Estimates, from a fitted model

For each compound: ML-estimated formation enthalpy [eV per atom]; ML-estimated volume per atom [Å³]; ML-estimated thermal conductivity k [W/(cm K)]
MnNa2O3: -1.95, 11.0, 0.0311
GdNa2O12P3Zr: -3.02, 12.9, 0.0195
Cu2Ti: -0.11, 13.3, 0.313
BrH2LiSe: -0.76, 18.7, 0.0122
chromium dihydride: -0.05, 6.8, 0.206
KSb3 [I4/mcm]: -0.24, 35, 0.0145
Co3Pd: -0.03, 12.1, 0.91
Ga2P: -0.30, 20, 0.083
Sc0.8Fe1.2O3: -2.59, 11.0, 0.079
Bi2NaO12P3Sr [Aea2]: -2.36, 13.4, 0.0121
nickel dioxide: -0.77, 9.8, 0.61
N3Rb3W: -0.52, 22, 0.0154
Al4O13Si2W: -3.08, 11.4, 0.059
Nb3Fe0.93Sn0.07: -0.07, 16.3, 0.136
Al2F10Hf: -3.93, 12.2, 0.0472
C3Cd2: 0.50, 14.4, 0.120
Nb9.22Ni3.78: -0.13, 15.9, 0.118
AlCo2: -0.32, 11.7, 0.291
CLi2S3: -0.74, 19.7, 0.0237
La2MnN3: -1.39, 15.0, 0.0382
SbS3: -0.22, 24, 0.0201
Pd2Yb: -0.84, 17.7, 0.204
lanthanum monoxide: -3.13, 17.1, 0.428
Al2TeS6: -0.74, 23, 0.0192
Ge3O11Sn5: -1.68, 16.1, 0.0321
LiFeSc4O8: -3.31, 11.5, 0.052
Nb3Rb: 0.24, 25, 0.212
O6SeW [C2/c]: -1.41, 13.7, 0.0385
YbAs3: -0.68, 21, 0.056
H15N16: 0.15, 9.1, 0.0452
Cd2Ir: -0.04, 20, 0.286
BaTe0.91Se0.09: -2.05, 41, 0.0297